Estimated by a model fitted to DFT

Compound, Symmetry, System, Theory, Result
quartz-type GeO2, -, +3 state of Br_int, surrogate HSE06, migration barrier 1.13 eV
α-quartz SiO2, P3221, Ag on Si's site next to Be on Si's site, surrogate HSE06, reaction energy gain for Ag_Si(-2) + Be_Si(-2) → Ag_Si–Be_Si(-4) -1.55 eV